Estimates, from a fitted model

Columns: ML-estimated energy gap [eV]; ML-estimated Debye temperature [K]; ML-estimated shear modulus μ [GPa]
Ce<sub>4</sub>Bi<sub>4</sub>Ge<sub>3</sub>S<sub>15</sub>: 1.50 235 24.4
HoFe0.6Cr0.4O3: 1.89 472 87
ZnSrSiO<sub>4</sub>: 5.81 443 43.3
HfSe<sub>1.9</sub>Te<sub>0.1</sub>: 0.98 194 23.9
GaAs<sub>0.1</sub>Sb<sub>0.9</sub>: 0.65 276 34.5
KSc<sub>0.3</sub>In<sub>0.7</sub>Te<sub>3</sub>O<sub>8</sub> (P-1): 3.82 255 20.6
HgCl0.05I0.95: 2.33 97.0 6.9
KTb9(Cd2Se9)2: 1.92 194 19.6